| formula | theory | remark | interface separation energy [J/m^2] |
|---|---|---|---|
| R-3m KLuS2(10-14) on Pnma SrY2O4(100) | ML-r2SCAN+rVV10 | this method failed a lab check | 0.88 |
| ZnSnO3(11-20) [R3c] grown on InGaZnO4(11-20) [R3m] | ML-r2SCAN+rVV10 | this method failed a lab check | 1.66 |
| ZnSe(110) [F-43m] grown on LaPd3(100) [Pm-3m] | ML-r2SCAN+rVV10 | this method failed a lab check | 1.80 |
| NdBO3(011) [Pnma] grown on WC(10-11) [P-6m2] | ML-r2SCAN+rVV10 | this method failed a lab check | 1.77 |
| Fm-3m LuN(100) on I-42m Cu2WS4(001) | ML-r2SCAN+rVV10 | this method failed a lab check | 0.56 |
| BaS3(100) [P-42_1m] grown on WC(10-10) [P-6m2] | ML-r2SCAN+rVV10 | this method failed a lab check | 1.44 |
| Pt2B(0001) [P6_3/mmc] grown on Cu2O(110) [Pn-3m] | ML-r2SCAN+rVV10 | this method failed a lab check | 2.17 |
| PtSi(101) [Pnma] grown on Cu2GeTe3(121) [Imm2] | ML-r2SCAN+rVV10 | this method failed a lab check | 1.39 |
| BaTiO3(210) [P4mm] grown on InGaSb2(100) [P-4m2] [zincblende (110)] | ML-r2SCAN+rVV10 | this method failed a lab check | 0.74 |
| Ti5Si4(100) [P4_12_12] grown on DyH2(111) [Fm-3m] | ML-r2SCAN+rVV10 | this method failed a lab check | 2.16 |
| CuAl2(110) [I4/mcm] grown on TiC(100) [Fm-3m], lattice match 2 | ML-r2SCAN+rVV10 | this method failed a lab check | 2.30 |
| Pm-3m PrMg(100) on Pm-3m MgAg(100) | ML-r2SCAN+rVV10 | this method failed a lab check | 2.25 |
| TeO3(0001) [R-3c] grown on La2O2S(0001) [P-3m1], lattice match 2 | ML-r2SCAN+rVV10 | this method failed a lab check | 1.84 |
| BaNbO3(100) [Pm-3m] grown on CaNb2O4(100) [Pbcm] | ML-r2SCAN+rVV10 | this method failed a lab check | 1.62 |
| InTe(100) [Fm-3m] grown on Ba2CaWO6(112) [I4/m] | ML-r2SCAN+rVV10 | this method failed a lab check | 0.71 |
| VN(100) [Fm-3m] grown on CaCN2(01-12) [R-3m] | ML-r2SCAN+rVV10 | this method failed a lab check | 0.76 |
| NiSi(001) [Pnma] grown on GeTe(11-20) [R3m] | ML-r2SCAN+rVV10 | this method failed a lab check | 1.40 |
| Hf3Si2(110) [P4/mbm] grown on Sr3V2O8(0001) [R-3m] | ML-r2SCAN+rVV10 | this method failed a lab check | 1.67 |
| P41212 SiO2(101) on P4/nmm AgLaOS(102) | ML-r2SCAN+rVV10 | this method failed a lab check | 1.88 |
| InBi(001) [P4/nmm] grown on PtCoO2(11-20) [R-3m] | ML-r2SCAN+rVV10 | this method failed a lab check | 1.44 |
| Pd2Si(10-10) [P-62m] grown on TiO2(110) [P4_2/mnm], lattice match 2 | ML-r2SCAN+rVV10 | this method failed a lab check | 1.19 |
| P-4m2 CdZnTe2(100) [zincblende (110)] on Fd-3m Si(111) | ML-r2SCAN+rVV10 | this method failed a lab check | 1.49 |
| Im-3m V(100) on Cmcm VB(010) | ML-r2SCAN+rVV10 | this method failed a lab check | 6.80 |
| AlGaAs2(112) [P-4m2] [zincblende (110)] grown on CaSc2O4(001) [Pnma] | ML-r2SCAN+rVV10 | this method failed a lab check | 1.06 |
| ZrSi(001) [Cmcm] grown on CuScO2(10-10) [P6_3/mmc] | ML-r2SCAN+rVV10 | this method failed a lab check | 1.45 |
| PdTe(10-10) [P6_3/mmc] grown on Tb(10-11) [P6_3/mmc] | ML-r2SCAN+rVV10 | this method failed a lab check | 3.06 |
| ThNi2(0001) [P6/mmm] grown on Na3Sb(0001) [P6_3/mmc] | ML-r2SCAN+rVV10 | this method failed a lab check | 1.26 |
| CaF2(110) [Fm-3m] grown on HfO2(010) [Pbca] | ML-r2SCAN+rVV10 | this method failed a lab check | 1.40 |
| Ti3Al(0001) [P6_3/mmc] grown on KErS2(0001) [R-3m] | ML-r2SCAN+rVV10 | this method failed a lab check | 0.29 |
| F-43m AlSb(110) on P63/m Si3N4(11-20) | ML-r2SCAN+rVV10 | this method failed a lab check | 1.86 |
| PdTe(0001) [P6_3/mmc] grown on AlSb(110) [F-43m] | ML-r2SCAN+rVV10 | this method failed a lab check | 1.19 |
| Ni(100) [Fm-3m] grown on MgSc2S4(110) [Fd-3m] | ML-r2SCAN+rVV10 | this method failed a lab check | 1.73 |